Properties predicted by machine learning for materials that may not exist (not simulated directly):

- S4Tb2Zn (space group No. 62): ML-r2SCAN (remark: without LO-TO splitting) highest zone-center phonon frequency 363 cm⁻¹
- CaLa2O6Zr (space group No. 148): ML-r2SCAN (remark: without LO-TO splitting) highest zone-center phonon frequency 674 cm⁻¹
- As2CuKO6 (space group No. 15): ML-r2SCAN (remark: without LO-TO splitting) highest zone-center phonon frequency 911 cm⁻¹
- NbV3SbIrO11 (space group R3): ML-r2SCAN+U (remark: without LO-TO splitting) highest zone-center phonon frequency 781 cm⁻¹
- Al4As5In (space group No. 119): ML-r2SCAN+rVV10 (remark: without LO-TO splitting) highest zone-center phonon frequency 389 cm⁻¹
- CuMo8O28Zn3 (space group No. 2): ML-r2SCAN+U (remark: without LO-TO splitting) highest zone-center phonon frequency 1010 cm⁻¹
- AtBiCr8O8 (space group No. 146): ML-r2SCAN (remark: without LO-TO splitting) highest zone-center phonon frequency 611 cm⁻¹
- AlMoN9Ta3Y (space group No. 6): ML-r2SCAN (remark: without LO-TO splitting) highest zone-center phonon frequency 900 cm⁻¹
- EuMn2O14Sb2Zn3 (space group No. 65): ML-r2SCAN+U (remark: without LO-TO splitting) highest zone-center phonon frequency 757 cm⁻¹
- Bi3MgNaNi (space group No. 123): ML-r2SCAN (remark: without LO-TO splitting) highest zone-center phonon frequency 232 cm⁻¹
- CrO4ScSn (space group No. 74): ML-r2SCAN+U (remark: without LO-TO splitting) highest zone-center phonon frequency 629 cm⁻¹
- La2ZrPbO7 (space group I222): ML-r2SCAN (remark: without LO-TO splitting) highest zone-center phonon frequency 663 cm⁻¹
- MgWO4 (space group P21/c): ML-HSE06 (remark: without LO-TO splitting) highest zone-center phonon frequency 936 cm⁻¹
- Ag3ClO3Te (space group No. 160): ML-r2SCAN (remark: without LO-TO splitting) highest zone-center phonon frequency 687 cm⁻¹
- BaFeSi4O10 (space group P21212): ML-r2SCAN+U (remark: without LO-TO splitting) highest zone-center phonon frequency 1187 cm⁻¹
- BaHfO6W (space group No. 65): ML-r2SCAN (remark: without LO-TO splitting) highest zone-center phonon frequency 870 cm⁻¹